| compound | method | remark | result |
|---|---|---|---|
| junction between GaSb and Ga₀.₄₃₇₅In₀.₅₆₂₅As, (001) orientation, at the in-plane lattice constant of AlAs | ML-HSE06+SOC | this method failed a lab check | valence band offset of GaSb with respect to In₀.₅₆₂₅Ga₀.₄₃₇₅As 0.9 eV |
| junction between GaP₀.₀₆₂₅As₀.₉₃₇₅ and GaP₀.₈₁₂₅As₀.₁₈₇₅, (001) orientation, at the in-plane lattice constant of GaAs | ML-HSE06+SOC | this method failed a lab check | valence band offset of GaAs₀.₉₃₇₅P₀.₀₆₂₅ with respect to GaAs₀.₁₈₇₅P₀.₈₁₂₅ 0.2 eV |
| junction between GaSb and In₀.₆₂₅Al₀.₁₂₅Ga₀.₂₅As, (001) orientation, at the in-plane lattice constant of InP | ML-HSE06+SOC | this method failed a lab check | valence band offset of GaSb with respect to In₀.₆₂₅Al₀.₁₂₅Ga₀.₂₅As 0.9 eV |
| junction between GaP₀.₁₈₇₅As₀.₈₁₂₅ and Ga₀.₃₁₂₅In₀.₆₈₇₅P, (001) orientation, at the in-plane lattice constant of GaAs | ML-HSE06+SOC | this method failed a lab check | valence band offset of GaAs₀.₈₁₂₅P₀.₁₈₇₅ with respect to In₀.₆₈₇₅Ga₀.₃₁₂₅P 0.3 eV |
| junction between In₀.₂₅Ga₀.₇₅As₀.₂₅Sb₀.₇₅ and In₀.₅Al₀.₅As₀.₅Sb₀.₅, (110) orientation, at the in-plane lattice constant of InAs | ML-HSE06+SOC | this method failed a lab check | valence band offset of In₀.₂₅Ga₀.₇₅As₀.₂₅Sb₀.₇₅ with respect to In₀.₅Al₀.₅As₀.₅Sb₀.₅ 0.4 eV |
| junction between In₀.₈₁₂₅Al₀.₁₈₇₅As₀.₈₁₂₅Sb₀.₁₈₇₅ and InSb₀.₃₁₂₅As₀.₆₈₇₅, (001) orientation, at the in-plane lattice constant of GaSb | ML-HSE06+SOC | this method failed a lab check | valence band offset of In₀.₈₁₂₅Al₀.₁₈₇₅As₀.₈₁₂₅Sb₀.₁₈₇₅ with respect to InAs₀.₆₈₇₅Sb₀.₃₁₂₅ -0.3 eV |
| junction between GaN and Mg₀.₂₅Cd₀.₀₆₂₅Zn₀.₆₈₇₅O, (0001) orientation, at the in-plane lattice constant of GaN | ML-HSE06+SOC | this method failed a lab check | valence band offset of GaN with respect to Mg₀.₂₅Cd₀.₀₆₂₅Zn₀.₆₈₇₅O 0.1 eV |
| junction between Ga₀.₆₈₇₅In₀.₃₁₂₅As and Hg₀.₄₃₇₅Cd₀.₁₂₅Mg₀.₄₃₇₅S₀.₇₅Se₀.₂₅, (110) orientation, at the in-plane lattice constant of GaAs | ML-HSE06+SOC | this method failed a lab check | valence band offset of In₀.₃₁₂₅Ga₀.₆₈₇₅As with respect to Hg₀.₄₃₇₅Cd₀.₁₂₅Mg₀.₄₃₇₅S₀.₇₅Se₀.₂₅ 1.2 eV |
| ZnO/In0.25Al0.125Ga0.625N on ZnO(10−10) | ML-HSE06+SOC | this method failed a lab check | valence band offset of ZnO with respect to In₀.₂₅Al₀.₁₂₅Ga₀.₆₂₅N -0.1 eV |
| junction between GaSb₀.₃₁₂₅As₀.₆₈₇₅ and AlAs, (110) orientation, at the in-plane lattice constant of GaAs | ML-HSE06+SOC | this method failed a lab check | valence band offset of GaAs₀.₆₈₇₅Sb₀.₃₁₂₅ with respect to AlAs 1.1 eV |
| junction between AlSb₀.₇₅P₀.₂₅ and Al₀.₁₈₇₅In₀.₈₁₂₅As, (001) orientation, at the in-plane lattice constant of InAs₀.₉₃₇₅P₀.₀₆₂₅ | ML-HSE06+SOC | this method failed a lab check | valence band offset of AlP₀.₂₅Sb₀.₇₅ with respect to In₀.₈₁₂₅Al₀.₁₈₇₅As 0.2 eV |
| Al0.5625Ga0.4375As0.9375Sb0.0625/Al0.5Ga0.5As on GaAs(001) | ML-HSE06+SOC | this method failed a lab check | valence band offset of Al₀.₅₆₂₅Ga₀.₄₃₇₅As₀.₉₃₇₅Sb₀.₀₆₂₅ with respect to Al₀.₅Ga₀.₅As 0.1 eV |
| junction between Ga₀.₆₂₅In₀.₃₇₅Sb and AlSb, (001) orientation, at the in-plane lattice constant of GaSb | ML-HSE06+SOC | this method failed a lab check | valence band offset of In₀.₃₇₅Ga₀.₆₂₅Sb with respect to AlSb 0.6 eV |
| junction between CdTe₀.₃₁₂₅Se₀.₆₈₇₅ and Al₀.₁₈₇₅Ga₀.₈₁₂₅As₀.₃₇₅P₀.₆₂₅, (110) orientation, at the in-plane lattice constant of ZnTe | ML-HSE06+SOC | this method failed a lab check | valence band offset of CdSe₀.₆₈₇₅Te₀.₃₁₂₅ with respect to Al₀.₁₈₇₅Ga₀.₈₁₂₅As₀.₃₇₅P₀.₆₂₅ -0.4 eV |
| junction between Ga₀.₉₃₇₅In₀.₀₆₂₅As and Hg₀.₁₈₇₅Zn₀.₅₆₂₅Cd₀.₂₅S₀.₄₃₇₅Se₀.₄₃₇₅Te₀.₁₂₅, (110) orientation, at the in-plane lattice constant of Ge | ML-HSE06+SOC | this method failed a lab check | valence band offset of In₀.₀₆₂₅Ga₀.₉₃₇₅As with respect to Hg₀.₁₈₇₅Zn₀.₅₆₂₅Cd₀.₂₅S₀.₄₃₇₅Se₀.₄₃₇₅Te₀.₁₂₅ 0.6 eV |
| junction between In₀.₄₃₇₅Al₀.₅Ga₀.₀₆₂₅P and In₀.₁₂₅Al₀.₈₇₅As₀.₁₂₅P₀.₀₆₂₅Sb₀.₈₁₂₅, (110) orientation, at the in-plane lattice constant of AlAs₀.₈₁₂₅Sb₀.₁₈₇₅ | ML-HSE06+SOC | this method failed a lab check | valence band offset of In₀.₄₃₇₅Al₀.₅Ga₀.₀₆₂₅P with respect to In₀.₁₂₅Al₀.₈₇₅As₀.₁₂₅P₀.₀₆₂₅Sb₀.₈₁₂₅ -1.2 eV |